formula, space group, case, theory, formation energy E_f [eV]
Hg14Sb6Te36Zn7, C2/c, "neutral tellurium vacancy, in the tellurium-rich limit", ML-DFT (r2SCAN), 0.89
AsCuFeI9Sb2, Cm, "neutral iodine vacancy, in the iodine-rich limit", ML-r2SCAN+rVV10, 1.51
SrCoN (strontium cobalt nitride), P-6m2, "neutral nitrogen vacancy, in the nitrogen-rich limit", ML-DFT (r2SCAN), 3.33
Li4Ga11Rh, I4/mmm, "neutral Li vacancy, Li-rich", ML-DFT (r2SCAN), 0.70
Dy2Ru2GaGe3 (dysprosium ruthenium gallium germanide), C2/m, "neutral dysprosium vacancy, in the dysprosium-rich limit", ML-DFT (r2SCAN), 3.97
ScTi4N4 (scandium titanium nitride), I4/m, "neutral nitrogen vacancy, in the nitrogen-rich limit", ML-DFT (r2SCAN), 3.99
Na2Ca2(CO3)3, Pmm2, "neutral O vacancy, O-rich", ML-DFT (r2SCAN), 4.47
Co3GaLa2Nd3Zn6, P-62m, "neutral cobalt vacancy, in the cobalt-rich limit", ML-DFT (r2SCAN), 0.20
Li4Ag3Ni3Te2O16, C2, "neutral O vacancy, O-rich", ML-DFT (r2SCAN), 1.42
SrGaC, C2/m, "neutral C vacancy, C-rich", ML-DFT (r2SCAN), 2.03
Ho3As2 (holmium arsenide), P-3m1, "neutral arsenic vacancy, in the arsenic-rich limit", ML-r2SCAN+D4, 4.56
BaGd2O4, Pnma, "neutral O vacancy, O-rich", ML-DFT (r2SCAN), 6.84
CsHoS2 (cesium holmium sulfide), R-3m, "neutral sulfur vacancy, in the sulfur-rich limit", ML-DFT (r2SCAN), 5.10
LuBi8In7O24 (lutetium bismuth indium oxide), P1, "neutral oxygen vacancy, in the oxygen-rich limit", ML-hybrid DFT (HSE06), 3.60
CsNbO6Te, Imma, "neutral oxygen vacancy, in the oxygen-rich limit", ML-hybrid DFT (HSE06), 2.26
Os2N (osmium nitride), P63/mmc, "neutral nitrogen vacancy, in the nitrogen-rich limit", ML-DFT (r2SCAN), 1.37
Cu3Te4 (copper telluride), R-3m, "neutral tellurium vacancy, in the tellurium-rich limit", ML-r2SCAN+rVV10, 0.92
B2GaLuO6, R-3, "neutral gallium vacancy, in the gallium-rich limit", ML-DFT (r2SCAN), 11.25
Rh2Bi2O7, Imma, "neutral O vacancy, O-rich", ML-DFT (r2SCAN), 1.01
barium zirconate, R3m, "neutral oxygen vacancy, in the oxygen-rich limit", ML-DFT (r2SCAN), 6.83
CoOSeSr, Cmcm, "neutral oxygen vacancy, in the oxygen-rich limit", ML-DFT (r2SCAN), 4.55
intermetallic Pd4CuBi, C2/m, "neutral palladium vacancy, in the palladium-rich limit", ML-DFT (r2SCAN), 0.49
B2GeRh2Y, I4/mmm, "neutral germanium vacancy, in the germanium-rich limit", ML-DFT (r2SCAN), 1.43
In7AlP8 (indium aluminum phosphide), F-43m, "neutral aluminum vacancy, in the aluminum-rich limit", ML-r2SCAN+rVV10, 5.36